Estimates, from a fitted model

For each compound: ML-estimated dielectric constant ε_∞; ML-estimated Debye temperature θ_D [K]; ML-estimated thermal conductivity [W/m·K]
Ga₀.₁₆In₀.₈₄P 9.3 317 14
Ga₄SiS₈ 5.4 314 1.7
KCr₃S₅ 7.9 347 2.4
Rb₂CoCs₂Br₆ 2.74 126 0.53
SmYO₃ 4.05 446 2.5
LiNbGeS5 7.1 285 1.7
Sr₂Mg₂Co₁₂O₂₂ 5.7 469 5.0
tetragonal KC₃ (I4/mcm) 2.81 289 7.5